ML estimates for real and hypothetical materials.

When LaGdCl6 in R3 is calculated with ML-r2SCAN, the mean electron effective mass is 45 m_e.
When Fe(110) in contact with Sr-terminated SrHfO₃(101) is calculated with ML-r2SCAN+rVV10 (remark: this method failed a lab check), the work of separation is 1.35 J/m².
When Al vacancy in Al5P3Se3 in Pmm2 (in the growth that favours it most) is calculated with ML-r2SCAN+rVV10 with HSE06 band edges (remark: further charges may be stable), the formation energy with Fermi level in mid gap is 2.61 eV.
We ran ML-r2SCAN+rVV10 on amorphous Ge68Si14Zn13Ti5 oxide (remark: a learned potential made the glass) and found that its Young's modulus is 51.3 GPa.
When Co in Rh at 650 K is calculated with ML-r2SCAN, the free energy of segregation to grain boundaries is -0.18 eV.
We ran ML-r2SCAN on largely disordered CoZn on amorphous ZrO2 (remark: a learned potential made the glass) and found that its unrelaxed work of separation is 1.32 J/m².
We ran ML-DD-RSH-CAM on a N-on-Ga antisite in Ga₂₇P₂₆N in P1 (remark: further charges may be stable) and found that its transition level above valence band (+1/0) is 0.60 eV.
We ran ML-r2SCAN with hybrid band edges on amorphous Sm0.9Al0.1O1.09P0.27 on InAs (remark: a learned potential made the glass; this method failed a lab check; 4f levels left out) and found that its electron barrier is 2.70 eV.
When K₄Mn₂TlCuAs₄O₁₆ in Cc is calculated with ML-r2SCAN+U, the hole mass is 13.8 m_e.
We ran ML-r2SCAN+rVV10 with HSE06 band edges on Mo(110) [Im3̄m] deposited on Ca₄Sb₂O(001) [I4/mmm] (remark: this method failed a lab check) and found that its electron barrier is 0.05 eV.
We ran ML-r2SCAN+U on Ni3ZrO5 in P-1 (at 300 K) and found that its isotopically pure lattice thermal conductivity is 7.7 W/(m K).
We ran ML-r2SCAN+rVV10 with HSE06 band edges on Cd(0001) on MgO(001) (rock salt structure) and found that its electron barrier is 3.58 eV.
We ran an ML model of the study of adsorption in HSE06+D4 (starting from r2SCAN's structures) on the (010) surface of HfGe2OsO8 in Cmmm and found that its adsorption energy of H by HSE06+D4 is -0.67 eV.
When Hf2InFeNiAs2 in P1 is calculated with ML-r2SCAN, the plasma frequency is 1.41 eV.
We ran ML-r2SCAN+rVV10 with HSE06 band edges on Sr(101̄0) [P6₃/mmc] deposited on Sc₂S₃(001) [Fddd] (remark: this method failed a lab check) and found that its electron barrier is 0.10 eV.
We ran ML-r2SCAN on FeSn2S4 in Cm (remark: without LO-TO splitting) and found that its highest zone-center phonon frequency is 329 cm-1.